Estimates, from a fitted model

For each compound: ML-estimated energy of formation [eV atom⁻¹]; ML-estimated highest optical mode frequency [cm⁻¹]; ML-estimated total thermal conductivity [W/(m K)]; ML-estimated coefficient of linear thermal expansion [10⁻⁶/K]; ML-estimated Debye temperature θ_D [K]
Sr$_4$Ge$_5$N$_8$ is -0.73 794 6.6 8.5 433
Mo$_{1.54}$Pt$_{1.46}$ is -0.29 223 38 6.9 415
Na₂CoO₂ is -1.5 602 3.9 22.1 389
ScV2 is -0.02 303 15 7.9 276
Cr$_6$Fe$_6$SiO$_{17}$ is -2.1 758 4.0 8.3 569
Mg$_2$P$_3$ is -0.57 455 3.8 11.6 492
Ce4RuS8 is -2.0 346 1.2 11.7 282
Si$_2$Ag is 0.09 445 11 11.4 350
IrI₃ is -0.22 190 2.0 22.0 127
Cr$_4$Au$_2$O$_9$ is -1.6 766 4.4 8.2 399
Ta2O is -1.4 463 17 7.0 373
R3c CuPbO3 is -0.9 593 3.3 8.7 295
PSe$_2$ is -0.16 497 2.8 22.0 157
Mn2FeNi is -0.10 271 31 14.2 411
AgNdO$_2$ is -2.4 569 4.7 4.6 255
CuBr$_2$(H$_2$O)$_6$ is -0.9 3672 1.9 21.6 290
Ba$_2$AsCl is -1.9 173 1.5 22.6 194
Y$_{0.95}$Sc$_{0.05}$H$_{1.9}$ is -0.78 1158 37 14.0 494
CdAg$_2$SnSe$_4$ is -0.38 233 0.8 4.4 167
Ge$_2$Rh is -0.41 270 15 12.5 340
Mn$_2$Co$_7$ (C2/m, #12) is -0.09 285 45 10.8 444
CsFe(SO4)2 is -1.8 1269 2.9 13.8 332
Bi$_2$Te$_{0.92}$Se$_{2.08}$ is -0.25 161 1.0 14.3 175
Rb2TiF6 is -3.4 636 1.6 26.9 251
Al$_{0.03}$Ga$_{0.97}$N is -0.75 705 61 4.0 632
Sb$_2$S$_{2.09}$Se$_{0.91}$ is -0.28 304 1.0 18.1 202
Zr4Ti5GaGe2C6 is -0.9 659 22 8.3 613
Sr$_2$La$_2$S$_3$O$_2$ is -2.9 495 1.6 12.2 279
Ti$_3$As$_4$ is -0.9 322 4.7 11.8 383
Cs$_3$TeF is -1.9 173 0.54 32.1 130
Eu$_{0.8}$Sr$_{0.2}$Mg$_2$ is -0.13 234 10 22.1 236
Ce$_2$TmTaAl$_2$ is -0.32 294 2.8 10.6 214